A fitted model's guesses (not calculations)

an ML model of a dielectric-dependent hybrid + SOC run on interface of K0.5Na0.5Nb0.5Sb0.5O3 with PbHf0.5Ti0.5O3, coherently strained to (001)-oriented SrSnO3 (remark: this method failed a lab check) finished: barrier height for electrons going from K0.5Na0.5Nb0.5Sb0.5O3 to PbHf0.5Ti0.5O3 = 0.1 eV
ML-r2SCAN+rVV10 run on Ag3VSe4 in P-43m, (100) surface finished: IP = 4.4 eV